Surrogate-model predictions

{"compound": "α-Al2O3", "system": "Fe on the Al site paired with a Zr atom occupying an Al site", "method": "surrogate HSE06", "binding energy for all-neutral constituents [eV]": 2.9}